Rough figures, taken from calculations and perturbed at random

Compound & Symmetry & System & Theory & Remark & Result \\
\hline
monoclinic ZrO2 & P21/c & 1NN complex of substitutional Ge on the Zr site with Sr occupying one Zr site & approximate HSE06 & the host may rearrange around Ge_Zr–Sr_Zr(0); the host may rearrange around Sr_Zr(0) & binding energy (positive if they attract) (between neutral defects) 1.79 eV \\
zinc-blende GaP & - & Zn on Ga's site next to a vacancy of Ga & approximate HSE06 & Zn_Ga–v_Ga(0) can rearrange into a lower defect; the host may rearrange around Zn_Ga–v_Ga(0); Zn_Ga–v_Ga can rearrange into a lower defect; v_Ga can rearrange into a lower defect & binding energy at E_F = the valence band's top 0.93 eV \\
3C-SiC & - & P at a site normally held by Si and the P-on-Si substitution side by side & approximate HSE06 & - & binding energy of the neutral pair -0.93 eV \\
zinc-blende BAs & - & Be_B-Si_As complex & approximate HSE06 & - & binding energy (positive if they attract) (Fermi level at mid-gap) -1.16 eV \\
wurtzite GaN & - & Mn on Ga's site next to interstitial Ga & approximate HSE06 & Mn_Ga–Ga_i(+2) has rearranged away from the named sites & complex binding energy with E_F at mid-gap 3.32 eV \\
zinc-blende AlAs & - & Be occupying one Al site in the first coordination shell of one Be atom in place of a host Al atom & approximate HSE06 & - & binding energy associated with Be_Al(-1) + Be_Al(-1) → Be_Al–Be_Al(-2) -0.14 eV \\
fluorite CaF2 & - & vacancy of Ca next to interstitial F & approximate HSE06 & the host may rearrange around v_Ca–F_i(+1); the host may rearrange around v_Ca(+1); a lower state of v_Ca(+1) may be missing & binding energy (positive if they attract) (v_Ca(+1) + F_i(0) → v_Ca–F_i(+1)) 0.74 eV \\
monoclinic HfO2 & - & F_i defect with Ti at a site normally held by Hf as its nearest neighbour & approximate HSE06 & the host may rearrange around Ti_Hf–F_i(0); Ti_Hf–F_i can rearrange into a lower defect; F_i(+1) can rearrange into a lower defect; F_i can rearrange into a lower defect & binding energy (Fermi level at the host's own trapped hole's level) -0.17 eV \\
beta-Ga2O3 & C2/m & complex of N at an O site and a H_i interstitial & approximate HSE06 & - & binding energy, neutral complex from neutral partners 3.05 eV \\
wurtzite AlN & P63mc & B in place of one Al atom next to a V_Al vacancy & approximate HSE06 & B_Al–v_Al can rearrange into a lower defect; v_Al can rearrange into a lower defect & binding energy (positive if they attract) (B_Al(0) + v_Al(+1) → B_Al–v_Al(+1)) 0.62 eV \\
bulk hexagonal BN & - & B monovacancy and one H atom in an interstitial position side by side & approximate HSE06 & v_B can rearrange into a lower defect & binding energy (positive if they attract) (Fermi level at the valence band's top) 1.71 eV \\
zinc-blende CdTe & - & Cl_Te-P_Te complex & approximate HSE06 & the host may rearrange around Cl_Te–P_Te(+2); the host may rearrange around P_Te(+1) & pair binding energy (Cl_Te(+1) + P_Te(+1) → Cl_Te–P_Te(+2)) 0.23 eV \\
zinc-blende ZnSe & - & missing Se atom next to a missing Zn atom & approximate HSE06 & the host may rearrange around v_Se–v_Zn(+2) & association energy for v_Se(+2) + v_Zn(0) → v_Se–v_Zn(+2) 1.03 eV \\
zinc-blende GaAs & F-43m & Cu substituting for Ga paired with N on the As site & approximate HSE06 & - & binding energy with the Fermi level at the conduction band's bottom 0 eV \\
ZB InP & - & substitutional Cd on the In sublattice paired with a V_In vacancy & approximate HSE06 & Cd_In–v_In(0) can rearrange into a lower defect; the host may rearrange around Cd_In–v_In(0); Cd_In–v_In can rearrange into a lower defect; v_In(0) can rearrange into a lower defect; the host may rearrange around v_In(0); v_In can rearrange into a lower defect & binding energy associated with Cd_In(-1) + v_In(0) + h⁺ → Cd_In–v_In(0) 2 eV \\
silicon & - & Au_Si-Se_Si complex & approximate HSE06 & - & binding energy in the neutral charge state 2.15 eV \\
cubic Y2O3 & Ia-3 & F at an O site next to substitutional Zr on the Y sublattice & approximate HSE06 & - & pair binding energy at total charge +1 0.33 eV \\
α-quartz SiO2 & - & S occupying one O site with an interstitial Cu atom as its nearest neighbour & approximate HSE06 & the host may rearrange around S_O–Cu_i(-1); the host may rearrange around Cu_i(-1) & pair binding energy at total charge -1 0.16 eV \\
sapphire (Al2O3) & - & interstitial Cu atom directly beside a single Zn atom replacing Al & approximate HSE06 & Zn_Al–Cu_i can rearrange into a lower defect & reaction energy gain for Zn_Al(-1) + Cu_i(+1) → Zn_Al–Cu_i(0) 0.93 eV \\
Hf0.5Zr0.5O2 in hafnia's polar orthorhombic form, with Hf and Zr in alternate (001) planes & - & interstitial H next to interstitial H & approximate HSE06 & - & binding energy associated with H_i(-1) + H_i(+1) → H_i–H_i(0) 0.09 eV \\
zinc-blende ZnTe & - & complex of the Al-on-Zn substitution and the Al_Zn substitutional defect at nearest-neighbour separation & approximate HSE06 & - & energy released by the reaction Al_Zn(+1) + Al_Zn(+1) → Al_Zn–Al_Zn(+2) -0.05 eV \\
tetragonal SnO & - & substitutional N on the O sublattice beside In replacing a Sn atom & approximate HSE06 & - & binding energy for E_F pinned at the conduction band's bottom -0.62 eV \\
hexagonal La2O3 & - & V_La-H_i complex & approximate HSE06 & the host may rearrange around v_La–H_i(+1); the host may rearrange around v_La(0) & binding energy evaluated at the host's own trapped hole's level 1.15 eV \\
bixbyite In2O3 & Ia-3 & nearest-neighbour configuration of the C-on-O substitution and one C atom in place of a host O atom & approximate HSE06 & a level of C_O–C_O may be missing & neutral complex dissociation energy 5.42 eV \\
wurtzite ZnO & - & Cl at a site normally held by O immediately neighbouring the V_O defect & approximate HSE06 & - & binding energy (positive if they attract) (between neutral defects) 0.13 eV \\
anatase TiO2 & I41/amd & Al_Ti substitution paired with a missing oxygen atom & approximate HSE06 & the host may rearrange around Al_Ti(+1) & binding energy (positive if they attract) (Fermi level at the host's own trapped hole's level) 0.22 eV \\
alpha-BeO & - & H_i defect paired with a single F atom replacing O at nearest-neighbour distance & approximate HSE06 & - & association energy for F_O(+1) + H_i(-1) → F_O–H_i(0) 1.42 eV \\
diamond & - & As on the C site next to a missing C atom & approximate HSE06 & - & binding energy of the neutral pair 9.91 eV \\
sinoite (Si2N2O) & - & vacancy of N next to interstitial H & approximate HSE06 & v_N–H_i can rearrange into a lower defect; v_N can rearrange into a lower defect & defect-pair binding energy for v_N(-1) + H_i(-1) → v_N–H_i(-2) 0.46 eV \\
hafnon, HfSiO4 & - & F at a site normally held by O with interstitial H as its nearest neighbour & approximate HSE06 & - & binding energy for F_O(+1) + H_i(-1) → F_O–H_i(0) 1.67 eV \\
InGaZnO4 & P2/m & Hf replacing an In atom next to a V_Ga vacancy, an ordered alloy & approximate HSE06 & Hf_In–v_Ga can rearrange into a lower defect; v_Ga can rearrange into a lower defect & binding energy associated with Hf_In(+1) + v_Ga(-3) → Hf_In–v_Ga(-2) 1.02 eV \\
zinc-blende ZnS & F-43m & sodium on the zinc site beside sodium substituting for zinc & approximate HSE06 & - & binding energy of the complex formed via Na_Zn(-1) + Na_Zn(-1) → Na_Zn–Na_Zn(-2) -0.32 eV \\